Learned estimates of DFT results for real and hypothetical materials (not calculations)

With ML-r²SCAN with HSE06 band edges, we obtain for substitutional N on the O site (NO) in KPO3 (potassium metaphosphate) (P21/c) (defect formation energy minimized over growth conditions) (remark: further charges may be stable) a formation energy ΔEf with the Fermi level at the center of the bandgap of 1.16 eV.